We used a machine-learned model to estimate what the named method would give for every value below; these are not calculations or measurements. Some random noise has been added.

The association energy (neutral pair from neutral constituents, energy released on pairing) that surrogate DFT-HSE06 assigns to Zr_i–Zr_i in wurtzite zinc oxide is -0.09 eV.
At the surrogate DFT-HSE06 level, the complex binding energy (neutral defects, positive means attraction) for a defect pair of the Ta interstitial and Na substituting for Sr in antiferrodistortive SrTiO3 is about 5.0 eV.
With the surrogate DFT-HSE06 functional, the complex binding energy for neutral defects (energy cost of separating the pair) for the complex formed by the hafnium self-interstitial and a lithium interstitial defect (Hf_{i}–Li_{i}) in HfZrO4 (No. 7, ordered alloy phase) works out to -0.1 eV.
For a defect pair of interstitial Li and N replacing P in ZB InP, the binding energy of the complex (energy released on pairing) for neutral pair from neutral constituents expected from surrogate DFT-HSE06 is 0.9 eV.
What does surrogate DFT-HSE06 give for the binding energy (positive if they attract) (between neutral defects) of the palladium-bromine pair (Pd_i–Br_Te) in zinc blende cadmium telluride? 0.4 eV.
When a single Ti adatom directly beside Fe substituting for Mo in 1L MoS2 is treated with surrogate DFT-HSE06, the binding energy (separated minus paired, all defects neutral) is about 3.1 eV.
In surrogate DFT-HSE06, the complex binding energy (neutral pair from neutral constituents, positive = bound) associated with the Vac_W–Na_i complex in 2H-tungsten(IV) selenide is 1.8 eV.
Surrogate DFT-HSE06 predicts the neutral-state binding energy for one Ti atom adsorbed on the sheet and one Si atom in place of a host S atom in adjacent positions in the 1L WS2 lattice to be 2.9 eV.
We report the surrogate DFT-HSE06 pair stabilization energy (energy saved by combining two neutral defects into a neutral complex) for substitutional Se on the S site with an adsorbed Zn atom as its nearest neighbour in 1L WS2 as 1.4 eV.
In the case of a Mo_Si-Zr_Si pair in hafnon (hafnium orthosilicate), the complex binding energy for neutral pair from neutral constituents (positive = bound) from surrogate DFT-HSE06 is 0.4 eV.
The short answer is that the surrogate DFT-HSE06 association energy (> 0 is attractive) for neutral defects for the S–Ca complex (S_O–Ca_Zr) in ZrHfO4 (Pc, an ordered alloy) is 1.0 eV.
Going by surrogate DFT-HSE06, the complex binding energy (energy cost of separating the pair) for neutral pair from neutral constituents for a Pd-for-La substitution complexed with a F-for-O substitution in rhombohedral LaAlO₃ (R3̄c, #167) should be about 1.5 eV.
With surrogate DFT-HSE06, the E_b for neutral pair from neutral constituents (> 0 is attractive) for a zirconium–palladium defect pair (Zrᵢ–Pdᵢ) in zircon-type hafnium silicate is 2.2 eV.
The entry for the gold interstitial adjacent to an arsenic-on-zinc substitution in ZnO records the surrogate DFT-HSE06 association energy for neutral defects (positive means attraction) as about 1.61 eV.
The surrogate DFT-HSE06 value of the complex binding energy for neutral pair from neutral constituents (isolated defects minus complex) for a defect pair of O-site N and Si-site Au in zircon (ZrSiO₄) is 1.3 eV.
At the surrogate DFT-HSE06 level, the complex binding energy (neutral pair from neutral constituents, energy cost of separating the pair) for the Si_O-Ru_In associate in bixbyite In2O3 (Ia-3) is 1.8 eV.
System: the Bi-W pair (Bi_B–W_i) in zinc blende BN; functional: surrogate DFT-HSE06; pairing energy (neutral defects, isolated defects minus complex): about 1.08 eV.
